Estimated by a model fitted to DFT

Task: estimate the ML-HSE06 result for C-vacancy-assisted migration of C-site Au in 3C-SiC (-1 charge state).
Answer: migration barrier 5.24 eV

Task: estimate the ML-predicted HSE06 result for the F_O–As_O center in monoclinic HfO2 (remark: shallow levels aren't counted).
Answer: transition level above valence band (+8/+6) 0.65 eV

Task: estimate the surrogate r²SCAN result for diffusion of interstitial Zr in zincblende CdTe (+4 charge state).
Answer: migration barrier 1.45 eV

Task: estimate the ML-predicted HSE06 result for the Ti_Ga–Fe_Ga center in ZB GaAs.
Answer: binding energy (positive if they attract) (Fermi level at mid-gap) 0.39 eV

Task: estimate the ML-HSE06 result for Sb on Mo's site next to Sr on Mo's site in 2H-MoS2 (space group P63/mmc).
Answer: binding energy (positive if they attract) (Sb_Mo(-1) + Sr_Mo(0) → Sb_Mo–Sr_Mo(-1)) 0.38 eV

Q: What does ML-HSE06 give for the Na_i–C_O center in c-In2O3?
A: The binding energy (positive if they attract) (C_O(+4) + Na_i(+1) → C_O–Na_i(+5)) is -1.26 eV.

Q: What does ML-HSE06 give for Cl on O's site next to Sn on Al's site in alpha-Al2O3 (space group R-3c)?
A: The binding energy (positive if they attract) (Cl_O(+1) + Sn_Al(-1) → Cl_O–Sn_Al(0)) is 0.99 eV.

Task: estimate the surrogate HSE06 result for Ti on W's site next to interstitial F in 2H-WSe2 (space group P63/mmc).
Answer: binding energy (positive if they attract) (Fermi level at mid-gap) -0.25 eV

Task: estimate the estimated HSE06 result for As on O's site next to Fe on Mg's site in MgO (space group Fm-3m) (remark: shallow levels aren't counted).
Answer: transition level above valence band (0/-1) 4.19 eV

Task: estimate the ML-HSE06 result for the v_Cu–In_Cu center in cuprite Cu2O.
Answer: binding energy (positive if they attract) (Fermi level at the valence band's top) 0.56 eV

Q: What does ML-predicted HSE06 give for the C_i–S_O center in quartz (SiO2) (space group P3221)?
A: The binding energy (positive if they attract) (S_O(0) + C_i(-1) → S_O–C_i(-1)) is 0.97 eV.

Q: What does ML-predicted HSE06 give for Pd migration by the interstitial mechanism in AlN (space group P63mc) (wurtzite, charge +2)?
A: The migration barrier is 1.58 eV.